Estimates for ideal, clean interfaces

cubic LuPd (111)/trigonal PtSe2 (0001); ML-r2SCAN+rVV10; W_sep 2.26 J m-2
I4/mmm HfH2(101) on Pm-3m CsPbF3(100); ML-r2SCAN+rVV10 (remark: this method failed a lab check: work of separation); W_sep 0.73 J m-2
Pnma Ni2Ge(101) on P63/m Sr3GaN3(10-11); ML-r2SCAN+rVV10 (remark: this method failed a lab check: work of separation); W_sep 1.55 J m-2
rock-salt HoAs (100)/hexagonal WN (0001); ML-r2SCAN+rVV10; W_sep 3.02 J m-2
chalcopyrite CuBS2 (103)/cubic SiC2N4 (100); ML-r2SCAN+rVV10; W_sep 0.75 J m-2
orthorhombic CrB (111)/hexagonal BaAgSb (10-10); ML-r2SCAN+rVV10 (remark: this method failed a lab check: work of separation); W_sep 1.39 J m-2
CuAu(101) on Ta2Si(101) (CuAl2 structure); ML-r2SCAN+rVV10 (remark: this method has passed no lab check, and failed one on pairs that react); W_sep 3.3 J m-2
rhombohedral KLaS2 (10-14)/TiO2 (110) (P42/mnm); ML-r2SCAN+rVV10; W_sep 0.63 J m-2
hexagonal Tc (0001)/rhombohedral Bi2Se3 (0001); ML-r2SCAN+rVV10 (remark: this method failed a lab check: work of separation); W_sep 2.02 J m-2
P63/mmc Ti2AlN(0001) on Im-3m Ra(110); ML-r2SCAN+rVV10; W_sep 1.62 J m-2
Chevrel-phase Mo3Te4 (10-11)/rhombohedral ScAlCO (01-12); ML-r2SCAN+rVV10 (remark: this method failed a lab check: work of separation); W_sep 0.64 J m-2
cubic La (111)/tetragonal CuGaS2 (101); ML-r2SCAN+rVV10 (remark: this method failed a lab check: work of separation); W_sep 2.27 J m-2